Values estimated by a neural network for materials that may not exist (not calculations):

With an ML model of a dielectric-dependent hybrid + spin-orbit coupling, we obtain for the YScO₃/CaTiO₃ heterojunction, coherently strained to (001)-oriented SrHfO₃ (remark: this method failed a lab check) a valence band offset ΔEv (positive if lower in CaTiO₃) of -0.19 eV.
Calculations on RbGe₃TaO₉ [P-6c2] with ML-HSE06 hybrid DFT yield a predicted band gap of 5.53 eV.
Calculations on Sr2InTaO6 [P21/c] with ML-r2SCAN meta-GGA yield a shear elastic modulus of 80 GPa.
With ML-r2SCAN+rVV10 with HSE06 band edges, we obtain for substitutional Cr on the In site in InMnLaS₃ [P2₁/m] (remark: further charges may be stable) an acceptor level (0/-) above Ev of 1.71 eV.